About these data: all values are estimated by a machine-learned model of the named method and are neither calculated nor measured. Some random noise has been added.

According to ML-predicted r2SCAN, the interface segregation energy (referenced to the dopant inside the semiconductor, negative if the best interface site attracts it) for the Nb3Ge (A15)/Ge(111) heterointerface hosting an interstitial N atom (remark: an idealized interface) equals -3.5 eV.
For an interstitial Zn atom located at the Si(001)/alpha-FeSi2 (tetragonal) boundary (remark: an idealized interface), the minimum segregation energy (interface minus semiconductor interior, at the most favourable site) at the ML-predicted r2SCAN level of theory is about -2.01 eV.
If ML-predicted r2SCAN is used for interstitial Nb at the Si(001) face beneath a layer of ZrVSi (remark: an idealized interface), the resulting best-site segregation energy is -1.8 eV.
Within the ML-predicted r2SCAN approximation, the best-site segregation energy (interface minus semiconductor interior) for the Pd_i defect at the interface of Si(001) with an overlayer of Na (remark: an idealized interface) takes the value -1.2 eV.
The ML-predicted r2SCAN functional places the solute segregation energy (energy with the dopant at its preferred interface site less that with it in the semiconductor) for ZrGe2 on Si(001) with a single S atom replacing Si at the interface (remark: an idealized interface) at -2.0 eV.
Applied to the Cr_i defect at the interface that Si(110) forms with NiSi2 (remark: an idealized interface), ML-predicted r2SCAN gives the dopant segregation energy as -2.22 eV.
In the case of one F atom in an interstitial position at the junction of Cr3Ge and SiGe(001) (remark: an idealized interface), the best-site segregation energy (interface minus semiconductor interior) from ML-predicted r2SCAN is -1.56 eV.
Modelling one S atom in an interstitial position where HfGe (FeB type) meets Ge(110) (remark: an idealized interface) with ML-predicted r2SCAN, one finds that the segregation energy (final minus initial energy as the dopant leaves the semiconductor interior for the best interface site) is -1.28 eV.
Question: For an interstitial Ag atom at the Si(001) face beneath a layer of amorphous Al2O3 (remark: an idealized interface; a learned potential made the glass), what is the interfacial dopant segregation energy in ML-predicted r2SCAN? Answer: -1.56 eV.
Based on ML-predicted r2SCAN, the segregation energy (dopant energy at the best interface site minus that inside the semiconductor) for the TaRh3/Si(001) heterointerface hosting Zn on a host lattice site (remark: an idealized interface) is estimated at -2.2 eV.
Applied to the As_Si substitutional defect at the interface between Sc3Si5 and SiGe(001) (remark: an idealized interface), ML-predicted r2SCAN gives the segregation energy as -1.3 eV.
Question: For B occupying one Si site at the Si(001) face beneath a layer of NbNi3 (relaxed from COD 1522733) (remark: an idealized interface), what is the best-site segregation energy in ML-predicted r2SCAN? Answer: about -0.7 eV.
Estimated segregation energy (minimum dopant energy over interface sites minus its energy within the semiconductor) for the Sc interstitial at the buried interface of Zn-covered Si(110) (remark: an idealized interface) (ML-predicted r2SCAN): about -2.2 eV.
Density functional theory with ML-predicted r2SCAN puts the segregation energy (best interface site versus semiconductor bulk, negative values favour pile-up) for the HfSi/Ge(110) interface with one Se atom in place of a host Ge atom (remark: an idealized interface) at -2.73 eV.
